Properties predicted by machine learning (not first-principles results):

[ML-r2SCAN meta-GGA] YC2 on top of H-terminated diamond (100): interface energy = 1.38 J/m²
[an ML model of a dielectric-dependent hybrid + spin-orbit coupling] SrZrO3/Ba0.5Sr0.5ZrO3 heterostructure, (001) orientation, at the in-plane lattice constant of BaTiO3 (remark: this method failed a lab check): electron barrier from the first layer into the second = -0.34 eV
[ML-r2SCAN meta-GGA] Nb (Im-3m), dilute Fe solute: heat of solution from its element = 0.38 eV
[ML-r2SCAN+rVV10] Pnma TcP3(100) on R-3m RbHoO2(10-14) (remark: this method failed a lab check): work of separation = 0.89 J/m²
[ML-r2SCAN meta-GGA] Ba2La2MgTa2ZnO12 (P3m1): predicted band gap = 4.03 eV
[ML-r2SCAN meta-GGA] orthorhombic Y2In2AlSn3 (Pmmm): resistivity at 300 K = 17.9 μΩ cm
[ML-HSE06 hybrid DFT] BiAsTe3 (R3m): predicted band gap = 0.69 eV
[ML-r2SCAN+rVV10] (110) orthorhombic Nd3AlS6 surface (Cmc2_1) (remark: 4f levels left out): ionization potential = 5.42 eV
[ML-r2SCAN meta-GGA] hexagonal Nd2ScAlOs4 (P6_3/mmc): shear modulus = 41.4 GPa
[ML-r2SCAN with HSE06 band edges] Au2Bi on α-Ga2O3(0001) (remark: this method failed a lab check): electron barrier = 1.62 eV
[ML-r2SCAN+rVV10] triclinic TaSmS4 (P1): formation energy = -1.62 eV/atom
[ML-r2SCAN with HSE06's shift] 56Ta2O5–44Al2O3 glass (mol%) (remark: a learned potential made the glass; this method failed a lab check): predicted Tauc gap = 4.87 eV
[ML-r2SCAN+rVV10 with HSE06 band edges] cubic AlAs (110)/hexagonal MoTe2 (0001) interface, lattice match 2: valence offset (film less substrate) = -0.58 eV
[ML-r2SCAN meta-GGA] tetragonal Pd6GaSn (P4/mmm): formation energy = -0.45 eV/atom
[ML-r2SCAN+D3] amorphous Ge39Ga10Te34Se17 (remark: a learned potential made the glass): formation energy = -0.08 eV/atom
[an ML model of a learned potential] amorphous Si96Sr4 oxynitride with 9% N: density = 2.40 g/cm³